amorphous Hf–N (61 at.% Hf and 39 at.% N, density 2.252 g/cm³) by ML-r²SCAN+rVV10 (remark: a learned potential made the glass; the potential biases the coordination) → average coordination number 7
Zr–Ta–Cr–B glass (75 at.% Zr, 5 at.% Ta, 5 at.% Cr and 15 at.% B) by ML-r2SCAN meta-GGA (remark: a learned potential made the glass) → average coordination number 12